Machine-learning estimates, not calculations

Within estimated HSE06, Zr on Hf's site next to interstitial Be in HfO2 [Pca21] (remark: shallow levels aren't counted) is found to have a (0/2-) CTL above the VBM of 5.41 eV.